Estimates, from a fitted model

ML-estimated elastic constant C33 [GPa]
tetragonal LuO2 (I4/mmm, #139): 263
tetragonal PdSc2O4 (P4/ncc, #130): 266
CuBrF: 27.3
ZrFeF6: 46.0
CaHfF6: 122
RbN4: 26.7
Ce0.05Lu0.95: 81
In6Hf2Te13: 57